Predictions of a model fitted to DFT for materials that may not exist (not simulated directly)

| Compound | Space group | System | Method | Remark | Result |
|---|---|---|---|---|---|
| BaAg2SiTeSe3 | P-1 | - | ML-r²SCAN and r²SCAN+rVV10 | - | static permittivity 12.9 |
| CaZnSbH | No. 156 | - | ML-PBEsol | - | bulk modulus 48.7 GPa |
| BeCdSi2P4 | I-4 | In on Cd's site | ML-r²SCAN with HSE06 band edges | further charges may be stable | transition level above valence band (+1/0) 2.04 eV |
| Rb<sub>3</sub>TlH<sub>4</sub>I<sub>8</sub> | No. 148 | - | ML-r²SCANh | without LO-TO splitting | top optical phonon 1476 cm-1 |
| K3LaY2Se6 | C2/m | - | ML-r²SCAN+rVV10 | - | hole mass 0.89 m_e |
| crystalline VN/amorphous ZrO<sub>2</sub> | - | - | ML-r2SCAN | a learned potential made the glass | unrelaxed work of separation 1.98 J/m² |
| Cd<sub>2</sub>GaCu<sub>3</sub>GeSe<sub>2</sub>S<sub>5</sub> | No. 25 | Cu vacancy | ML-HSE06 | further charges may be stable | transition level above valence band (0/-1) 0.07 eV |
| Lu<sub>2</sub>ScTaO<sub>7</sub> | No. 74 | - | ML-r2SCAN | - | static permittivity 42.0 |
| amorphous Ga<sub>18</sub>Sb<sub>9</sub>Te<sub>73</sub> | - | - | ML-HSE06 | a learned potential made the glass | predicted gap without tail states 1.26 eV |
| Sr<sub>3</sub>Ga<sub>2</sub>P<sub>4</sub> | No. 15 | P vacancy, in the growth that favours it most | ML-r²SCAN+rVV10 with HSE06 band edges | further charges may be stable | formation energy with Fermi level in mid gap 1.73 eV |
| Zr2Pt2Zn3 | C2/m | - | ML-r2SCAN | - | phonon-limited resistivity at 300 K 33.6 μΩ cm |
| amorphous Al49Mg37Si14 oxide | - | - | ML-HSE06 | a learned potential made the glass | predicted gap with tail states 5.01 eV |
| Pd<sub>8</sub>Ir(100) surface | No. 139 | - | ML-r2SCAN | - | work function 4.79 eV |
| monolayer Bi2Te3 on Ni(111) | - | - | ML-r²SCAN+rVV10 | - | unrelaxed work of separation 1.48 J/m² |
| TlTbSe2 | R-3m | (02-21) surface, from the bulk band edges | ML-HSE06 | 4f levels left out | ionization energy 4.53 eV |
| crystalline Ta<sub>3</sub>MoC<sub>4</sub>/amorphous Al<sub>2</sub>O<sub>3</sub> | - | - | ML-r2SCAN | a learned potential made the glass | unrelaxed work of separation 1.29 J/m² |
| TiAl (101) deposited on α-silicon nitride-type Si<sub>3</sub>N<sub>4</sub> (10−10) | - | - | ML-r²SCAN+rVV10 with HSE06 band edges | - | electron barrier 3.47 eV |
| Cs<sub>2</sub>PdAs<sub>2</sub> | No. 63 | - | ML-r²SCAN+rVV10 | without LO-TO splitting | top optical phonon 292 cm-1 |
| Ba<sub>3</sub>Tl<sub>4</sub>Sn<sub>3</sub>Pt<sub>2</sub>Se<sub>12</sub> | No. 121 | - | ML-r²SCAN+rVV10 | - | bulk modulus 33.9 GPa |
| PbCd2O4 | Pbam | (001) surface | ML-r2SCAN | - | ionization energy 6.22 eV |
| Gd3Si5 on F-terminated diamond(110) | - | - | ML-r2SCAN | - | interface energy -4.33 J/m² |
| KLiS | No. 129 | - | ML-HSE06 | - | predicted band gap 4.23 eV |
| SrBi2Te4 | R-3m | neutral Te vacancy, Te-rich | ML-r²SCAN+rVV10 | - | defect formation energy 2.11 eV |
| Ca2HfN2 | P-3m1 | - | ML-r²SCAN+rVV10 | - | energy of formation -1.40 eV/atom |